Rough figures, taken from calculations and perturbed at random

o-hafnium oxide in Pca2_1, No. 29, complex formed by a Ti-for-Hf substitution and a Mg-for-Hf substitution; approximate HSE06; binding energy (positive if they attract) (Mg_Hf(-2) + Ti_Hf(-1) → Mg_Hf–Ti_Hf(-3)) -0.27 eV